Predictions of a model fitted to DFT for real and hypothetical materials (not calculations):

When Er2Pt on Si(110), with segregated Sb is calculated with ML-r2SCAN with HSE06 band edges (remark: this method failed a lab check; 4f levels left out), the electron barrier is 0.36 eV.